Values estimated by a neural network for materials that may not exist (not first-principles results):

When Pd3Pt5 (R-3, rhombohedral) is calculated with ML-DFT-r2SCAN, the compressional wave velocity is 4.19 km s⁻¹.
When Zr3PtN2 (P63/mmc, hexagonal) is calculated with ML-DFT-r2SCAN, the compressional wave velocity is 5.97 km s⁻¹.
We ran ML-DFT-r2SCAN on In2Zn4Pt (I4/mmm, tetragonal) and found that its compressional wave velocity is 3.93 km s⁻¹.
When AuSnTe4 (P2/m) is calculated with ML-r2SCAN+rVV10, the compressional wave velocity is 2.72 km s⁻¹.
We ran ML-DFT-r2SCAN on Rh3P (I-4, tetragonal) and found that its compressional wave velocity is 5.66 km s⁻¹.
When ZrVNi4Rh2 (R-3m) is calculated with ML-DFT-r2SCAN, the compressional wave velocity is 5.84 km s⁻¹.
We ran ML-DFT-r2SCAN on AuLaSb2 (P4/nmm, tetragonal) and found that its compressional wave velocity is 3.53 km s⁻¹.
We ran ML-DFT-r2SCAN on PdPt2La (Cmcm, orthorhombic) and found that its compressional wave velocity is 3.85 km s⁻¹.